1. Nb3O5 (space group P-1), neutral O vacancy, O-rich: ML-r2SCAN+U defect formation energy 5.6 eV
2. PdNi3O5 (space group Cmcm): ML-r2SCAN+U (remark: without LO-TO splitting) top optical phonon 635 cm-1
3. In0.5625Al0.4375P/AlAs on InP(001): ML-HSE06+SOC (remark: this method failed a lab check) electron barrier from the first layer into the second -0.1 eV
4. Ba3Y9Pd2S6O4 (space group C2/m): ML-r2SCAN bulk modulus 77 GPa
5. a-SiBHfO<sub>x</sub> (Si:B:Hf = 68:26:6): ML-r2SCAN+rVV10 (remark: a learned potential made the glass) formation energy -2.9 eV/atom
6. triclinic BaFe4LuO7 (space group P1): ML-r2SCAN+U and HSE06 static permittivity 19
7. film of cubic CsBr(110) on orthorhombic Sn<sub>2</sub>S<sub>3</sub>(001): ML-r2SCAN+rVV10 with HSE06 band edges valence offset (film less substrate) -1.3 eV
8. AgCd2GaS4 (space group Pmn21), at 300 K: ML-r2SCAN isotopically pure lattice thermal conductivity 1.9 W/(m K)
9. Sr<sub>3</sub>Mg<sub>3</sub>I<sub>4</sub>O<sub>4</sub> (space group C2/m): ML-r2SCAN+rVV10 mean electron mass 0.4 m_e
10. Sc4Bi6Ru3Rh7 (space group Cmce), neutral Bi vacancy, Bi-rich: ML-r2SCAN defect formation energy 2.3 eV
11. SnC<sub>4</sub>S<sub>7</sub> (space group Pmn2<sub>1</sub>): ML-r2SCAN+rVV10 bulk modulus 23 GPa
12. Ti<sub>2</sub>VW (space group Fm-3m): ML-r2SCAN estimated band gap 0.0 eV
13. Li<sub>6</sub>YSb<sub>3</sub> (space group R-3m): ML-r2SCAN+rVV10 bulk modulus 41 GPa
14. a-ZrMgO<sub>x</sub> (Zr:Mg = 66:34): ML-r2SCAN+rVV10 (remark: a learned potential made the glass) formation energy -3.5 eV/atom
15. Li3Ca7CoS3N4 (space group Pmn21): ML-r2SCAN shear modulus 45 GPa
16. ZrTi2N3 (space group C2/m), (510) surface: ML-r2SCAN work function 2.4 eV